Machine-learning estimates:

With ML-r2SCAN with hybrid band edges, we obtain for a-TiO₁.₇₁N₀.₁₉ on silicon (remark: a learned potential made the glass; this method failed a lab check) an electron barrier height of -0.06 eV. With ML-r2SCAN with hybrid band edges, we obtain for amorphous La0.6Al0.4O1.5 on Ge (remark: a learned potential made the glass; this method failed a lab check) an electron barrier height of 2.95 eV. Calculations on amorphous Ho0.5Sr0.5O1.07N0.12 on GaN with ML-r2SCAN with hybrid band edges (remark: a learned potential made the glass; this method failed a lab check; 4f levels left out) yield an electron barrier height of 1.07 eV. Calculations on a-InDyO₃ on gallium nitride with ML-r2SCAN with hybrid band edges (remark: a learned potential made the glass; this method failed a lab check; 4f levels left out) yield an electron barrier height of -0.54 eV. Calculations on a-Sc₀.₇Al₀.₃O₁.₅ on gallium nitride with ML-r2SCAN with hybrid band edges (remark: a learned potential made the glass; this method failed a lab check) yield an electron barrier height of 2.00 eV. With ML-r2SCAN with hybrid band edges, we obtain for a-Zn₀.₆Hf₀.₄O₁.₄ on gallium nitride (remark: a learned potential made the glass; this method failed a lab check) an electron barrier height of 0.65 eV. Calculations on amorphous Ti0.7Sr0.3O1.7 on GaN with ML-r2SCAN with hybrid band edges (remark: a learned potential made the glass; this method failed a lab check) yield an electron barrier height of 1.18 eV. Calculations on a-Si₀.₇Zr₀.₃O₂ on molybdenum diselenide monolayer with ML-r2SCAN with hybrid band edges (remark: a learned potential made the glass; this method failed a lab check) yield an electron barrier height of 2.12 eV. Calculations on a-Y₀.₇Al₀.₃O₁.₀₉N₀.₂₇ on gallium arsenide with ML-r2SCAN with hybrid band edges (remark: a learned potential made the glass; this method failed a lab check) yield an electron barrier height of 1.66 eV. Calculations on a-Sc₀.₇Si₀.₃O₁.₆₅ on indium phosphide with ML-r2SCAN with hybrid band edges (remark: a learned potential made the glass; this method failed a lab check) yield an electron barrier height of 3.13 eV. With ML-r2SCAN with hybrid band edges, we obtain for a-Ga₀.₈Ho₀.₂O₁.₅ on 4H-SiC (remark: a learned potential made the glass; this method failed a lab check; 4f levels left out) an electron barrier height of -0.68 eV. With ML-r2SCAN with hybrid band edges, we obtain for a-Zr₀.₉La₀.₁O₁.₄₂N₀.₃₅ on silicon (remark: a learned potential made the glass; this method failed a lab check) an electron barrier height of 0.90 eV. With ML-r2SCAN with hybrid band edges, we obtain for a-B₀.₇P₀.₃O₁.₁N₀.₄₇ on gallium nitride (remark: a learned potential made the glass; this method failed a lab check) an electron barrier height of 4.31 eV. Calculations on a-Hf₀.₈In₀.₂O₁.₆₃N₀.₁₈ on gallium arsenide with ML-r2SCAN with hybrid band edges (remark: a learned potential made the glass; this method failed a lab check) yield an electron barrier height of 1.15 eV. With ML-r2SCAN with hybrid band edges, we obtain for a-Ti₀.₉Zr₀.₁O₁.₇₁N₀.₁₉ on gallium nitride (remark: a learned potential made the glass; this method failed a lab check) an electron barrier height of 0.42 eV. Calculations on a-Zr₀.₇P₀.₃O₁.₃₁N₀.₅₆ on tungsten diselenide monolayer with ML-r2SCAN with hybrid band edges (remark: a learned potential made the glass; this method failed a lab check) yield an electron barrier height of 0.87 eV. Calculations on a-Hf₀.₇Sc₀.₃O₁.₈₅ on molybdenum disulfide monolayer with ML-r2SCAN with hybrid band edges (remark: a learned potential made the glass; this method failed a lab check) yield an electron barrier height of 2.50 eV. Calculations on a-Ta₀.₈Sn₀.₂O₂.₄ on 4H-SiC with ML-r2SCAN with hybrid band edges (remark: a learned potential made the glass; this method failed a lab check) yield an electron barrier height of 0.23 eV. Calculations on a-Sr₂In₂O₅ on tungsten disulfide monolayer with ML-r2SCAN with hybrid band edges (remark: a learned potential made the glass; this method failed a lab check) yield an electron barrier height of 1.28 eV. Calculations on a-Ba₀.₆Ta₀.₄O₁.₆ on 4H-SiC with ML-r2SCAN with hybrid band edges (remark: a learned potential made the glass; this method failed a lab check) yield an electron barrier height of 0.21 eV. With ML-r2SCAN with hybrid band edges, we obtain for amorphous Al0.8In0.2O1.5 on monolayer MoS2 (remark: a learned potential made the glass; this method failed a lab check) an electron barrier height of 1.03 eV. Calculations on a-La₀.₆Zn₀.₄O₁.₃ on InGaAs₂ with ML-r2SCAN with hybrid band edges (remark: a learned potential made the glass; this method failed a lab check) yield an electron barrier height of 2.11 eV. Calculations on a-HfTiO₄ on InAlAs₂ with ML-r2SCAN with hybrid band edges (remark: a learned potential made the glass; this method failed a lab check) yield an electron barrier height of 0.86 eV. Calculations on a-Hf₀.₉Si₀.₁O₂ on molybdenum disulfide monolayer with ML-r2SCAN with hybrid band edges (remark: a learned potential made the glass; this method failed a lab check) yield an electron barrier height of 2.35 eV.